Output of a DFT surrogate for known or invented materials

amorphous SiO2/HfO2 with an oxide layer of 75% Zr and 25% Ti by ML-r²SCAN (remark: a learned potential made the glass; this method failed a lab check; the HfO2 is largely crystalline) → change in threshold voltage -0.06 V
monolayer BiOI on 1T-TaSe2 by ML-r2SCAN+rVV10 → ideal work of separation (unrelaxed) 0.2 J m-2